Surrogate-model predictions for possibly hypothetical materials:

Formula, Space group, Case, Method, Remark, Result
O6PY3, Cmc21, -, ML-r²SCAN, -, CBM effective mass 1.96 m_e
Re(0001) on YOF(0001) (rhombohedral oxyfluoride structure), -, -, ML-r2SCAN+rVV10, this method failed a lab check, ideal work of separation 0.56 J/m2
Au31InS16, R-3m, -, ML-r²SCAN, -, static dielectric constant κ 9.1
NiAs-type RhTe, -, (20-21) face, ML-r²SCAN, -, γ_surf 0.51 J/m2